# Predictions of a model fitted to DFT for possibly hypothetical materials (not simulated directly)

formula	space group	system	method	remark	result
monoclinic Fe4V2NbTiSc	No. 3	-	ML-r2SCAN meta-GGA	-	plasma frequency 3.22 eV
β-AlGaO3/β-Al1.5Ga0.5O3 on β-Ga2O3(010)	-	-	an ML model of a dielectric-dependent hybrid + spin-orbit coupling	this method failed a lab check	electron barrier from the first layer into the second 0.38 eV
orthorhombic Nb2Zn3Ga3 intermetallic	No. 47	(012)-oriented surface	ML-r2SCAN meta-GGA	-	work function 4.35 eV
tetragonal magnesium iron copper oxide (Mg2Fe6CuO12)	No. 84	point defect Mg(Fe)	ML-DD-RSH-CAM	further charges may be stable	transition level above valence band (0/-1) 1.34 eV
KHoS2(10-14) (R-3m) on MoSe2(0001) (P63/mmc)	-	-	ML-r2SCAN+rVV10 with HSE06 band edges	4f levels left out	valence offset (film less substrate) -0.17 eV
hexagonal molybdenum gallium nitride (Mo2Ga2N)	No. 194	-	ML-r2SCAN meta-GGA	-	mean linear thermal expansion at 300 K 8.3 ppm/K
Pb2SrUS6	R3	-	ML-r2SCAN+rVV10	-	mean electron effective mass 20.1 electron masses
tetragonal Ge2ON2	No. 139	-	ML-HSE06 hybrid DFT	-	electronic permittivity 3.71
SrPo	Fm-3m	-	ML-HSE06 hybrid DFT	-	electronic permittivity 6.17
EuMgMn2Ni9	P4/mmm	-	ML-r2SCAN meta-GGA	-	estimated band gap 0.00 eV
amorphous Ta14Ga9Te77	-	-	ML-r2SCAN+rVV10	a learned potential made the glass	formation energy -0.15 eV/atom
tetragonal HoFe2Bi2 intermetallic	No. 139	(001)-oriented surface	ML-r2SCAN meta-GGA	-	adsorption energy of F by r2SCAN -1.76 eV
tetragonal Sr10Zr11P12Ru19	No. 140	-	ML-r2SCAN meta-GGA	-	resistivity at 300 K 101 μΩ cm
Na4OI2(001) (I4/mmm) on AlAs(100) (F-43m)	-	-	ML-r2SCAN+rVV10 with HSE06 band edges	-	valence offset (film less substrate) -0.58 eV
Tl4Al6SiO13	I-4c2	-	ML-r2SCAN meta-GGA	-	estimated band gap 3.40 eV
monoclinic C4H12TaNS5	No. 9	Ta vacancy diffusion, ion charge: 1, path: the easiest	ML-HSE06 on a learned potential's paths	-	migration barrier 1.61 eV
monoclinic CaNi3V4O14	No. 14	-	ML-HSE06 hybrid DFT	-	electronic permittivity 4.19
trigonal rubidium bismuth phosphide (Rb4Bi3P15)	No. 156	-	ML-r2SCAN meta-GGA	-	mean lattice thermal conductivity with one isotope of each element at 300 K by the Boltzmann equation in r2SCAN 0.87 W/(m K)
trigonal strontium mercury arsenide (SrHg2As2)	No. 164	-	ML-r2SCAN meta-GGA	-	estimated band gap 0.00 eV
rhombohedral lanthanum indium sulfide (La3In5S12)	No. 160	-	ML-r2SCAN+rVV10	-	formation energy -1.40 eV per atom
ScCoCl4	C2/m	-	ML-HSE06 hybrid DFT	-	estimated band gap 3.18 eV
monoclinic Ho2ZnSiRh2S9	No. 14	-	ML-r2SCAN+rVV10	-	mean electron effective mass 1.62 electron masses
ZrTe2 contact to ML InSe	-	-	ML-r2SCAN+rVV10 with HSE06 band edges	this method failed a lab check	electron barrier 0.95 eV
Li2FeSiS4	Pmn21	neutral S vacancy, S-rich	ML-r2SCAN meta-GGA	-	formation energy 3.38 eV
ZrSiS contact to ML HfSe2	-	-	ML-r2SCAN+rVV10	-	unrelaxed work of separation 0.27 J/m²
trigonal palladium molybdenum nitride (Pd2Mo4N3)	No. 164	(0001)-oriented surface	ML-r2SCAN meta-GGA	-	work function 4.77 eV
orthorhombic Sr6Br2Cl4O3	No. 19	-	ML-r2SCAN and r2SCAN+rVV10	-	electronic permittivity 3.10
monoclinic Ti3H6S10Br2	No. 7	-	ML-HSE06 hybrid DFT	-	estimated band gap 2.15 eV
TiN(001)/MgGa2O4(001)	-	-	ML-r2SCAN+rVV10 with HSE06 band edges	-	electron barrier 0.45 eV
trigonal Ga2Be4SiN6	No. 151	temperature: 300	ML-r2SCAN meta-GGA	-	mean lattice thermal conductivity with one isotope of each element at 300 K by the Boltzmann equation in r2SCAN 28.1 W/(m K)
orthorhombic gallium aluminum nitride (GaAl3N4)	No. 31	point defect C(N)	ML-r2SCAN with HSE06 band edges	further charges may be stable	transition level above valence band (0/-1) 1.69 eV
rhombohedral iron yttrium oxide (FeYO3)	No. 148	(10-14)-oriented surface, from the bulk band edges	ML-r2SCAN meta-GGA	-	ionization potential 6.12 eV